cubic Ba₃CaO₈Pb₂ (I-43d, no. 220) / ML-r2SCAN meta-GGA / incompressibility: 75 GPa
monoclinic STeTi (P2₁/m, no. 11) / ML-HSE06 hybrid DFT / predicted energy gap: 0.0 eV
orthorhombic HfRh₃Sc₂ (Immm, no. 71), (010) slab / ML-r2SCAN meta-GGA / surface energy γ: 1.7 J/m^2
tetragonal ordered AlAs₀.₈P₀.₂ (I-4m2, no. 119) / ML-r2SCAN+rVV10 / E_form: -0.6 eV per atom
HfSi on amorphous HfO2 with 7 O/nm² between them / ML-r2SCAN meta-GGA (remark: a learned potential made the glass; this method failed a lab check) / effective work function (EWF): 3.8 eV
Cr(110) deposited on MgSiN₂(010) / ML-r2SCAN+rVV10 with HSE06 band edges / barrier height ΦBn: 2.5 eV
orthorhombic B₂Se₇Sn₃Zn (Pban, no. 50) / ML-r2SCAN+rVV10 / E_form: -0.4 eV per atom
β-(Al₀.₇₅Ga₀.₂₅)₂O₃/β-Al₀.₂₅In₀.₂₅Ga₁.₅O₃ heterojunction, strained to β-Al₁.₅In₀.₅O₃ (010) / an ML model of a dielectric-dependent hybrid with spin–orbit coupling (remark: this method failed a lab check) / conduction-band offset (second layer minus the first layer): -1.5 eV
cubic Fe₂IrSi (Fm-3m, no. 225), (111) slab / ML-r2SCAN meta-GGA / electron work function: 4.5 eV
tetragonal GaLi₂Ta (P4mm, no. 99) / ML-r2SCAN meta-GGA / predicted energy gap: 0.0 eV
monoclinic CoMgPm (P2₁/m, no. 11) / ML-r2SCAN meta-GGA / ρ(300 K): 65 micro-ohm cm
NbAl₃/InGaAs₂(001) stack / ML-r2SCAN with HSE06 band edges (remark: this method failed a lab check) / barrier height ΦBn: -0.2 eV
monoclinic B₂H₈RbTl (P2/c, no. 13) / ML-HSE06 hybrid DFT / predicted energy gap: 5.4 eV
amorphous Ta74Te20Si6 oxide / ML-r2SCAN+rVV10 (remark: a learned potential made the glass) / Young's modulus: 80 GPa
triclinic GaLi₁₁O₂₄W₆ (P1, no. 1) / ML-HSE06 hybrid DFT / E_form: -2.2 eV per atom
CaF₂(110) (Fm-3m)/Se(10-10) (P3₁21) heterojunction / ML-r2SCAN+rVV10 with HSE06 band edges / valence-band offset (film minus the substrate): -3.7 eV
amorphous SiO2/HfO2 with an oxide layer of 50% Lu and 50% Mo / ML-r2SCAN meta-GGA (remark: a learned potential made the glass; this method failed a lab check; the HfO2 is largely crystalline) / ΔVth: -0.12 V
BaPtSO6 (P312) / ML-r2SCAN meta-GGA (remark: without LO-TO splitting) / highest optical phonon frequency at Γ: 835 cm-1
monoclinic GaKTe₂ (C2/c, no. 15) / ML-r2SCAN meta-GGA / high-frequency dielectric constant ε∞ (r2SCAN): 5.8
tetragonal AgIn₅S₈ (P-42m, no. 111) / ML-r2SCAN+rVV10 (remark: without LO-TO splitting) / highest optical phonon frequency at Γ: 350 cm-1
orthorhombic Cu₃La₈PdPt₃Zn₉ (Pmm2, no. 25) / ML-r2SCAN meta-GGA / predicted energy gap: 0.0 eV
monoclinic Mg₂O₆RuSn (P2₁/c, no. 14) / ML-r2SCAN meta-GGA / effective mass of holes: 4 m_0
HfAuZn2 (C2/m) / ML-r2SCAN meta-GGA / predicted energy gap: 0.0 eV
monoclinic B₄Cs₃F₁₆Na (P2₁/m, no. 11), (10-1) slab / ML-r2SCAN meta-GGA / surface energy γ: 0.2 J/m^2
rhombohedral CdN₂S (R-3m, no. 166), (10-14) slab / ML-r2SCAN meta-GGA / ionization energy: 5.1 eV
amorphous Y59Si41 oxynitride with 50% N / ML-r2SCAN+rVV10 (remark: a learned potential made the glass) / energy of formation ΔEf: -2.5 eV per atom
triclinic GaI₄ScTe (P1, no. 1) / ML-r2SCAN meta-GGA / E_form: -1.0 eV per atom
amorphous germanium indium silicon oxide (Ge₀.₆₅In₀.₂₉Si₀.₀₆O₁.₈₅₅) / ML-r2SCAN+rVV10 (remark: a learned potential made the glass) / Young's modulus: 71 GPa
amorphous TaHfSiON (16.1 at.% Ta, 15.4 at.% Hf, 2.7 at.% Si, 44.8 at.% O and 21.1 at.% N) / ML-r2SCAN+rVV10 (remark: a learned potential made the glass) / volumetric mass density: 8.9 g cm⁻³
monoclinic Sr₂As₂O₇ (strontium pyroarsenate) (C2/m, no. 12) / ML-r2SCAN, quasi-harmonic to first order / mean linear thermal expansion coefficient at room temperature from r2SCAN: 5 ppm/K
Cu5Ge (C2/m) / ML-r2SCAN meta-GGA / incompressibility: 150 GPa
ZnSnAs₂(110) (I-42d)/CrSi₂(10-10) (P6₂22) heterojunction / ML-r2SCAN+rVV10 with HSE06 band edges / valence-band offset (film minus the substrate): -0.1 eV